Estimates, from a fitted model

For each compound: ML-estimated lattice constant a [Å]; ML-estimated Debye temperature [K]; ML-estimated incompressibility [GPa]
Au1 La1 Si1 [P6<sub>3</sub>/mmc, hexagonal] = 4.392 260 90
Pt1 Ru2 Y1 [Fm-3m, cubic] = 5.270 277 190